ML estimates for materials that may not exist:

[ML-r2SCAN+rVV10 with HSE06 band edges] Zn(0001) on YAlO3(100) (orthorhombic perovskite structure): n-SBH = 3.0 eV
[ML-r2SCAN meta-GGA] orthorhombic Al8 In3 P12 Tl1 (No. 46): incompressibility = 81 GPa
[ML-r2SCAN+rVV10] melt-quenched amorphous La0.65Pb0.35O1.33 (remark: a learned potential made the glass): elastic modulus = 52 GPa
[ML-RPBE] hexagonal Ru19 Sb12 Zr5 (No. 189), (10-10) facet: RPBE-calculated adsorption energy E_ads for CO = -2.1 eV
[ML-r2SCAN meta-GGA] orthorhombic Bi2 Ge1 Pd3 (No. 36): incompressibility = 103 GPa
[ML-r2SCAN, quasi-harmonic to first order] tetragonal Au1 In8 Sr2 (No. 123): r²SCAN orientation-averaged coefficient of linear thermal expansion at 300 K = 21 ppm/K
[ML-r2SCAN+rVV10 with HSE06 band edges] Pnma PtSi(101) on F-43m TiNiSn(100) (remark: this method failed a lab check): n-SBH = 0.1 eV
[ML-r2SCAN+rVV10 with HSE06 band edges] trigonal Hg1 S35 W18 (No. 156), N_S center (remark: further charges may be stable): trap level Et − Ev (0/-1) = 0.2 eV
[ML-r2SCAN+rVV10 with HSE06 band edges] monolayer WSe2 on Sb(0001) (remark: this method failed a lab check): n-SBH = 0.6 eV
[ML-r2SCAN meta-GGA] BaNa3Eu2Cr3H18 (P4/nmm): formation enthalpy = -0.4 eV/atom
[an ML model of the study of adsorption in HSE06 (starting from r2SCAN's structures)] tetragonal Co1 Fe1 Ir2 (No. 119), (001) facet: DFT-HSE06 adsorption energy of atomic hydrogen = -0.6 eV
[ML-r2SCAN+rVV10 with HSE06 band edges] Ta(110) on LiF(110) (rock salt structure): n-SBH = 4.9 eV
[ML-r2SCAN meta-GGA] melt-quenched amorphous S0.61As0.22Ag0.17 (remark: a learned potential made the glass): static relative permittivity εr = 14
[ML-r2SCAN meta-GGA] trigonal Ge1 O8 Sr1 V2 (No. 147), at 300 K: lattice thermal conductivity κ_pure of isotopically pure material = 1.8 W/m·K
[ML-r2SCAN+U] orthorhombic Mn1 O4 W1 (No. 33): incompressibility = 139 GPa
[ML-r2SCAN+rVV10 with HSE06 band edges] Fe(110) coating on Li-terminated LiAlO2(101): n-SBH = 2.2 eV